# Predictions of a model fitted to DFT for possibly hypothetical materials

With ML-r²SCAN+rVV10, we obtain for amorphous Si68Hf20Ba12 oxide (remark: a learned potential made the glass) an elastic modulus (E) of 67 GPa.
With ML-r²SCAN+rVV10, we obtain for amorphous In52Ba26Ti13Ga9 oxide (remark: a learned potential made the glass) an elastic modulus (E) of 73 GPa.
Calculations on amorphous chromium-aluminum-strontium (67 at.% Cr, 23 at.% Al and 10 at.% Sr) with ML-r2SCAN (remark: a learned potential made the glass; the modulus is about 15% above a fully relaxed glass's) yield an elastic modulus (E) of 75 GPa.
With ML-r²SCAN+rVV10, we obtain for melt-quenched amorphous Te₂₃Bi₁₂.₄O₆₄.₆ (remark: a learned potential made the glass) an elastic modulus (E) of 41.4 GPa.
With ML-r²SCAN+rVV10, we obtain for melt-quenched amorphous silicon-antimony-tellurium (16 at.% Si, 66 at.% Sb and 18 at.% Te) (remark: a learned potential made the glass) an elastic modulus (E) of 31.2 GPa.
With ML-r²SCAN+rVV10, we obtain for melt-quenched amorphous B₂₀.₃P₁₄.₁O₆₅.₆ (remark: a learned potential made the glass) an elastic modulus (E) of 45.9 GPa.
With ML-r²SCAN+rVV10, we obtain for melt-quenched amorphous Hf₁₆.₉Ti₁₃.₄Y₉.₁O₃₃.₃N₂₇.₃ (remark: a learned potential made the glass) an elastic modulus (E) of 145 GPa.
Calculations on amorphous Sn85Si15 oxide with ML-r²SCAN+rVV10 (remark: a learned potential made the glass) yield an elastic modulus (E) of 113 GPa.
With ML-r²SCAN+rVV10, we obtain for melt-quenched amorphous Hf₂₅La₁₂.₅Zr₁.₆O₃₉N₂₁.₉ (remark: a learned potential made the glass) an elastic modulus (E) of 120 GPa.
Calculations on amorphous Zr94Al6 oxynitride with 12% N with ML-r²SCAN+rVV10 (remark: a learned potential made the glass) yield an elastic modulus (E) of 144 GPa.
Calculations on melt-quenched amorphous cobalt-titanium-boron-nitrogen (38 at.% Co, 20 at.% Ti, 27 at.% B and 15 at.% N, 3.048 g/cc) with ML-r²SCAN+rVV10 (remark: a learned potential made the glass) yield an elastic modulus (E) of 378 GPa.
With ML-r²SCAN+rVV10, we obtain for amorphous Nb44Sb13Te43 (remark: a learned potential made the glass) an elastic modulus (E) of 48.4 GPa.
With ML-r²SCAN+rVV10, we obtain for melt-quenched amorphous Pb₂₀.₅Zr₁₂.₉Ge₆.₈O₅₉.₈ (remark: a learned potential made the glass) an elastic modulus (E) of 48.8 GPa.
Calculations on melt-quenched amorphous tungsten-silicon-nitrogen-hydrogen (56 at.% W, 19 at.% Si, 12 at.% N and 13 at.% H, 2.709 g/cc) with ML-r²SCAN+rVV10 (remark: a learned potential made the glass) yield an elastic modulus (E) of 276 GPa.
With ML-r²SCAN+rVV10, we obtain for melt-quenched amorphous Al₂₀.₆B₈.₁Mg₇.₇Zn₆.₄O₅₇.₂ (remark: a learned potential made the glass) an elastic modulus (E) of 111 GPa.
With ML-r2SCAN, we obtain for amorphous iron-hafnium-phosphorus (79 at.% Fe, 8 at.% Hf and 13 at.% P) (remark: a learned potential made the glass; the modulus is about 15% above a fully relaxed glass's) an elastic modulus (E) of 142 GPa.
Calculations on melt-quenched amorphous Si₂₁.₁Al₂₀.₃O₃₀.₅N₂₈.₁ with ML-r²SCAN+rVV10 (remark: a learned potential made the glass) yield an elastic modulus (E) of 181 GPa.
With ML-r²SCAN+rVV10, we obtain for melt-quenched amorphous Ge₁₂.₇La₁₂Ti₁₀.₆O₆₄.₇ (remark: a learned potential made the glass) an elastic modulus (E) of 84 GPa.
Calculations on amorphous zirconium-gallium (56 at.% Zr and 44 at.% Ga, 1.679 g/cc) with ML-r²SCAN+rVV10 (remark: a learned potential made the glass) yield an elastic modulus (E) of 88 GPa.
With ML-r²SCAN+rVV10, we obtain for melt-quenched amorphous Al₃₀.₉Ba₁₁.₄O₅₇.₇ (remark: a learned potential made the glass) an elastic modulus (E) of 81 GPa.
Calculations on amorphous Ge26Sb20Te54 with ML-r²SCAN+rVV10 (remark: a learned potential made the glass) yield an elastic modulus (E) of 24.1 GPa.
Calculations on melt-quenched amorphous boron-nitrogen (21 at.% B and 79 at.% N) with ML-r2SCAN (remark: a learned potential made the glass; the modulus is about 15% above a fully relaxed glass's) yield an elastic modulus (E) of 55 GPa.
With ML-r²SCAN+rVV10, we obtain for melt-quenched amorphous Ta₁₄.₉Zn₁₄.₂Zr₆.₄O₆₄.₄ (remark: a learned potential made the glass) an elastic modulus (E) of 102 GPa.
Calculations on amorphous Ge23Al6S52Se19 with ML-r²SCAN+rVV10 (remark: a learned potential made the glass) yield an elastic modulus (E) of 15.6 GPa.
Calculations on melt-quenched amorphous Zn₂₈.₆Si₁₁.₇Ga₃O₅₆.₆ with ML-r²SCAN+rVV10 (remark: a learned potential made the glass) yield an elastic modulus (E) of 84 GPa.
Calculations on melt-quenched amorphous gallium-germanium-tellurium (29 at.% Ga, 13 at.% Ge and 58 at.% Te) with ML-r²SCAN+rVV10 (remark: a learned potential made the glass) yield an elastic modulus (E) of 28.8 GPa.
Calculations on melt-quenched amorphous silver-germanium-tellurium (17 at.% Ag, 38 at.% Ge and 45 at.% Te) with ML-r²SCAN+rVV10 (remark: a learned potential made the glass) yield an elastic modulus (E) of 35.3 GPa.
Calculations on amorphous Si15Te58Sb27 with ML-r²SCAN+rVV10 (remark: a learned potential made the glass) yield an elastic modulus (E) of 18.8 GPa.
Calculations on amorphous titanium-magnesium-silicon-boron (58 at.% Ti, 11 at.% Mg, 9 at.% Si and 22 at.% B) with ML-r2SCAN (remark: a learned potential made the glass; the modulus is about 15% above a fully relaxed glass's) yield an elastic modulus (E) of 130 GPa.
Calculations on amorphous Zr52Li29Si19 oxide with ML-r²SCAN+rVV10 (remark: a learned potential made the glass) yield an elastic modulus (E) of 107 GPa.
With ML-r²SCAN+rVV10, we obtain for amorphous Si71Ni29 oxynitride with 56% N (remark: a learned potential made the glass) an elastic modulus (E) of 154 GPa.
Calculations on amorphous Zr15Ta85 with ML-r²SCAN+rVV10 (remark: a learned potential made the glass) yield an elastic modulus (E) of 117 GPa.